Estimated by a model fitted to DFT

Within estimated HSE06, the nearest-neighbour pair of the Cr interstitial and a single Cu interstitial in bixbyite In2O3 (Ia-3) is found to have a binding energy (positive if they attract) (between neutral defects) of 0.56 eV.
An interstitial Cl atom next to a single Be atom replacing Al in wurtzite AlN was studied in ML-estimated HSE06, where its binding energy of the complex formed via Be_Al(-1) + Cl_i(+1) → Be_Al–Cl_i(0) equals 1.8 eV.
Within estimated HSE06, a complex of a single Na interstitial and Fe at an interstitial site at nearest-neighbour separation in alpha-Al2O3 (R-3c) is found to have a complex binding energy with E_F at the valence band's top of -0.97 eV.
Within ML-predicted HSE06, As at a site normally held by C directly beside an empty Si lattice site in 4H-SiC is found to have a reaction energy gain for As_C(+1) + v_Si(-4) → As_C–v_Si(-3) of 4.03 eV.
Within ML-estimated HSE06, substitutional N on the O site in the first coordination shell of a single K interstitial in HfZrO4 (Pc) (an ordered alloy) is found to have a binding energy for N_O(-1) + K_i(-1) → N_O–K_i(-2) of 0.12 eV.
Within ML-HSE06, B on the Si sublattice and In at a site normally held by Si on neighbouring sites in Si2N2O (Cmc21) is found to have a binding energy (positive if they attract) (B_Si(+1) + In_Si(0) → B_Si–In_Si(+1)) of 1.06 eV.
Within ML-estimated HSE06, the Au_Si-K_i complex in silicon is found to have an energy gain upon Au_Si(-1) + K_i(+1) → Au_Si–K_i(0) of 0.71 eV.
Within estimated HSE06, an extra Ni atom between lattice sites in the first coordination shell of the Nb-on-Sn substitution in rutile SnO2 is found to have a binding energy (positive if they attract) (Nb_Sn(+1) + Ni_i(+2) → Nb_Sn–Ni_i(+3)) of -0.62 eV.